Rough figures, taken from calculations and perturbed at random

At the approximate r2SCAN level, Hf_Al + V_Al complex with charge -2 in Al2O3 (θ-phase) shows a migration energy (along [0 1 0]) of 2.89 eV.
According to approximate r2SCAN, vacancy-assisted C on O sites (with V_O) in the -2 charge state in GeO2 in P3121 (α-quartz) has a migration enthalpy (along [0 0 1]) of 2.78 eV.
At the approximate r2SCAN level, the interstitial Ni atom [0] in rhombohedral LiTaO3 shows a hopping barrier for long-range diffusion (within the (0 0 1) plane) of 0.37 eV.
At the approximate r2SCAN level, Au_int [-1] in monoclinic HfO2 (remark: The r2SCAN search in 96 sites also met a path whose top is at only about 1.6 eV) shows an energy barrier for diffusion (excluding formation) (within the (1 0 0) plane) of 2.67 eV.